compound; method; remark; separation work [J/m²]
I4/mmm Ba2ZnN2(001) grown on Fm-3m PbS(100); ML-r2SCAN+rVV10; this method failed a lab check; 1.01
Fm-3m GeTe(111) grown on R-3m NaHoS2(0001); ML-r2SCAN+rVV10; this method failed a lab check; 0.53